Neural-network predictions for known or invented materials (not calculations).

We ran ML-r2SCAN on orthorhombic SrRuIn4 [#63] and found that its shear modulus is 27.3 GPa.